ML-r²SCAN predicts that LaMgNi2 [#225] has an enthalpy of formation of -0.08 eV atom⁻¹.
ML-r2SCAN+rVV10 predicts that CuGaGeP3 [#2] has an enthalpy of formation of -0.19 eV atom⁻¹.